Properties predicted by machine learning (not first-principles results).

When the In$_x$Ga$_{1-x}$N (x = 0.375)/GaN heterojunction grown on GaN(0001) is calculated with ML-HSE06 + SOC (remark: this method failed a lab check), the conduction band offset E$_c$(GaN) − E$_c$(In$_{0.375}$Ga$_{0.625}$N) is 1.0 eV.
We ran ML-r²SCAN on amorphous Ta53Co47 oxide (remark: a learned potential made the glass) and found that its static dielectric constant ε$_0$ is 17.
We ran ML-r²SCAN on Sc$_4$Au$_5$C$_3$(100) [Pmmn, No. 59] and found that its γ$_{surf}$ is 1.3 J m⁻².
When Sc$_2$Al$_3$Si [P$\bar{3}$m1, No. 164] is calculated with ML-r²SCAN, the predicted band-gap energy is 0.0 eV.